orthorhombic FeSe2(010)/cubic TiPtSn(100) heterointerface
functional: ML-r2SCAN+rVV10 with HSE06 band edges
valence band offset ΔEv (positive if lower in the substrate): -0.10 eV